Surrogate-model predictions

crystal & theory & remark & interfacial work of separation [J/m²] \\
\hline
orthorhombic ScSi(010)/monoclinic Al2O3(100) interface & ML-predicted r²SCAN+rVV10 & this method failed a lab check: work of separation & 0.7 \\
F-43m CdTe(111)A on R-3m SmSI(0001) & ML-predicted r²SCAN+rVV10 & - & 0.25 \\
cubic Mo3Ga(111)/trigonal La2O3(0001) interface & ML-predicted r²SCAN+rVV10 & this method failed a lab check: work of separation & 2.53 \\
orthorhombic PtGe(001)/TaN(10-10) (P-62m) interface & ML-predicted r²SCAN+rVV10 & - & 2.94 \\
hexagonal Hf2S(0001)/hexagonal MgMoN2(10-12) interface & ML-predicted r²SCAN+rVV10 & this method failed a lab check: work of separation & 4.31 \\
orthorhombic Ni2Ge(100)/cubic SrCl2(110) interface & ML-predicted r²SCAN+rVV10 & this method failed a lab check: work of separation & 0.65 \\
P-421m BaTe3(100) on Pnma BaSi2O5(100) & ML-predicted r²SCAN+rVV10 & - & 0.43 \\
cubic HfRu(110)/monoclinic Cu2SnS3(010) interface & ML-predicted r²SCAN+rVV10 & this method failed a lab check: work of separation & 2.74 \\
Fm-3m Al(110) on Fm-3m SnF3(110) & ML-predicted r²SCAN+rVV10 & this method failed a lab check: work of separation & 1.78 \\
Be(0001) on ZnGa2O4(001) (spinel structure) & ML-predicted r²SCAN+rVV10 & this method failed a lab check: a work of adhesion's change between two substrates & 1.06 \\
cubic AlP(111)A/trigonal CaI2(0001) interface & ML-predicted r²SCAN+rVV10 & - & 0.24 \\
cubic AuZn(110)/orthorhombic YGe3(010) interface & ML-predicted r²SCAN+rVV10 & - & 2.38 \\
orthorhombic ZnGeN2(010)/orthorhombic GdScO3(100) interface & ML-predicted r²SCAN+rVV10 & - & 1.64 \\
hexagonal Lu(0001)/cubic Li3Sb(111) interface & ML-predicted r²SCAN+rVV10 & this method failed a lab check: work of separation & 1.22 \\
tetragonal MnPt(001)/cubic TiTc(100) interface & ML-predicted r²SCAN+rVV10 & - & 4.75 \\
Fm-3m TbAs(100) on Fm-3m BaO(100) & ML-predicted r²SCAN+rVV10 & this method failed a lab check: work of separation & 0.62 \\
P63/mmc Tm(10-10) on Pnnm CaCl2(100) & ML-predicted r²SCAN+rVV10 & this method failed a lab check: work of separation & 0.69 \\
monoclinic Te2O5(001)/tetragonal MgSb2O6(101) interface & ML-predicted r²SCAN+rVV10 & - & 1.35 \\
tetragonal Sr4P2O(001)/cubic SrF2(111) interface & ML-predicted r²SCAN+rVV10 & - & 0.51 \\
cubic YNi2(100)/hexagonal CuI(10-10) interface & ML-predicted r²SCAN+rVV10 & this method failed a lab check: work of separation & 1.82 \\
hexagonal Co(0001)/cubic NbO(100) interface & ML-predicted r²SCAN+rVV10 & - & 4.46 \\
monoclinic Sr2Ru3O10(10-1)/orthorhombic SrRuO3(010) interface & ML-predicted r²SCAN+rVV10 & - & 1.85 \\
hexagonal Mg(0001)/hexagonal CaAgAs(10-10) interface & ML-predicted r²SCAN+rVV10 & this method failed a lab check: work of separation & 1.62 \\
cubic Nb3Sn(110)/cubic TbHg(100) interface & ML-predicted r²SCAN+rVV10 & - & 3.3 \\
P-3m1 SrMg2Sb2(0001) on P63/mmc K3Bi(10-10) & ML-predicted r²SCAN+rVV10 & - & 0.48 \\
cubic Ni(100)/trigonal AgScSe2(10-12) interface & ML-predicted r²SCAN+rVV10 & this method failed a lab check: work of separation & 2.06 \\
interface between Mg(0001) and W2B(101) & ML-predicted r²SCAN+rVV10 & this method has passed no lab check, and failed one on pairs that react & 2.81 \\
Fm-3m Th(111) on P63/mmc Tm(10-11) & ML-predicted r²SCAN+rVV10 & - & 2.29 \\
orthorhombic V3B4(001)/orthorhombic Ag3Sn(001) interface & ML-predicted r²SCAN+rVV10 & - & 3 \\
cubic NbC(100)/hexagonal Zr(10-11) interface & ML-predicted r²SCAN+rVV10 & - & 3.7 \\
tetragonal MoSi2(001)/monoclinic MgGeO3(110) interface & ML-predicted r²SCAN+rVV10 & this method failed a lab check: work of separation & 1.16 \\
P4132 Ta3Al2C(100) on Im-3m Nb(100) & ML-predicted r²SCAN+rVV10 & - & 4.58 \\